To the reader: each result here is what a machine-learned model estimates the named functional would give, not a calculation or measurement. Some random noise has been added.

The estimated r²SCAN number for the work of adhesion (energy per area to part the interface into relaxed surfaces, leaving the impurity where the energy is lower) of the zinc(0001)/gallium oxide (100) (β-gallia type) junction incorporating Cl at a dose of 7.6e14 cm^-2 (remark: not checked against measurements) is 0.15 J m⁻².
Density functional theory with estimated r²SCAN puts the relaxed separation work (lower of the values for leaving the impurity on the film or on the substrate) for the lead(001)/MnP-structured nickel monosilicide (011) interface with S impurities at 2.5e14 cm⁻² (remark: not checked against measurements) at 0.7 J m⁻².
Question: For rock salt-structured titanium nitride (001) covered first with 7.5 atoms of Mn per square nanometre and then with iridium(001) (remark: this method has passed no lab check, and failed one on pairs that react), what is the relaxed separation energy per unit area in estimated r2SCAN+rVV10? Answer: 4.0 J m⁻².
Here the relaxed separation work for the interface between CuZn(110) and K2NiF4-structured strontium orthotitanate (001) containing S at an areal density of 4.4 nm^-2 (remark: this method failed a lab check: a work of adhesion's change between two substrates) is given by estimated r2SCAN+rVV10 as 0.7 J m⁻².
For the tantalum(110)/rock salt-structured magnesium oxide (110) stack with S at a dose of 1.3e15 cm^-2 between the layers (remark: this method failed a lab check: a work of adhesion's change between two substrates), the work of separation after relaxation at the estimated r2SCAN+rVV10 level of theory is about 0.93 J m⁻².
The estimated r2SCAN+rVV10 relaxed separation work for an interface holding 9.7 O atoms per square nanometre between copper(111) and Co2Si-structured dinickel silicide (210) (remark: this method has passed no lab check, and failed one on pairs that react) is about 1.1 J m⁻².
According to estimated r2SCAN+rVV10, the relaxed film-substrate work of separation for strontium(001) in contact with Ti-terminated Mn5Si3-structured pentatitanium trisilicide (0001) across an interface containing O at a coverage of 2.00 ML (remark: this method has passed no lab check, and failed one on pairs that react) equals 3.05 J m⁻².
What does estimated r²SCAN give for the work of separation after relaxation of the niobium(110)/anti-CdI2-structured tantalum hemicarbide (0001) interface with 1.3e15 Cl atoms per square centimetre (remark: not checked against measurements)? 1.54 J m⁻².
For the work of separation (relaxed, with the impurity staying on whichever surface gives the lower energy) of the silver(111)/rock salt-structured vanadium nitride (001) interface with 4.8e14 atoms/cm² of H (remark: this method has passed no lab check, and failed one on pairs that react), estimated r2SCAN+rVV10 yields 1.48 J m⁻².
Note on tungsten(110) in contact with orthorhombic perovskite-structured calcium zirconate (001) across an interface containing 3.3e14 atoms/cm² of F (remark: not checked against measurements): relaxed separation energy per unit area with estimated r²SCAN is 1.6 J m⁻².
With exchange and correlation described by estimated r2SCAN+rVV10, the relaxed work of separation (cost per unit area of detaching the film, with the impurity on the more favourable face) for platinum(111)/lithium metasilicate-structured lithium metasilicate (100) with 1/3 ML of H between film and substrate (remark: this method failed a lab check: a work of adhesion's change between two substrates) is 0.6 J m⁻².
For the interfacial work of separation for silver(111)/C-terminated tungsten carbide-structured tungsten carbide (0001) with B at a coverage of 0.43 ML between film and substrate (remark: this method has passed no lab check, and failed one on pairs that react), the estimated r2SCAN+rVV10 value is 1.6 J m⁻².
The table lists the estimated r²SCAN work of adhesion (energy per area to part the interface into relaxed surfaces, leaving the impurity where the energy is lower) for platinum(111)/Pt-terminated delafossite-structured PtCoO₂(0001) with 1.0e15 atoms/cm² of O between film and substrate (remark: not checked against measurements) as 2.0 J m⁻².
When palladium(001) in contact with lithiophosphate-structured lithium phosphate (010) across an interface containing 13.7 atoms/nm² of S (remark: this method failed a lab check: a work of adhesion's change between two substrates) is treated with estimated r2SCAN+rVV10, the work of adhesion (energy per area to part the interface into relaxed surfaces, leaving the impurity where the energy is lower) is about 0.64 J m⁻².
